Approximate values: calculated results with some random noise added.

Checked the approximate DFT-r2SCAN grain-boundary segregation free energy ΔG_seg for the Ba impurity in Ta at T = 700 K and got about -1.45 eV.
Result for zinc at the gallium position next to a gallium vacancy defect in gallium monophosphide (remark: the host may rearrange around Zn_Ga–v_Ga(-2); Zn_Ga–v_Ga can rearrange into a lower defect), approximate DFT-HSE06 level, E_CBM - E(2−/3−): about 0.65 eV.
Within approximate r2SCAN with HSE06 band edges, the hole Schottky barrier for NbRh3 on AlGaN2(10-10) (remark: this method failed its lab check) comes to about 2.09 eV.
Our approximate r2SCAN+rVV10 with HSE06 band edges estimate of the band offset CBM(top layer) − CBM(bottom layer) for PtSSe on ZrSeS is 1.0 eV.
In approximate DFT-HSE06, the metastable E_CBM - E(0/−) associated with magnesium at the titanium position next to nitrogen at the oxygen position in anatase titanium(IV) oxide (No. 141) is about 0.82 eV.
What does approximate DFT-r2SCAN give for the segregation energy from bulk Ge of Ga_Ge or Ga_Si at the Ge/Si0.25Ge0.75(001) heterointerface (at a coverage of 0.79 × 10¹⁴ atoms cm⁻²) (remark: the alloy is an ordered stand-in)? about 0.09 eV.
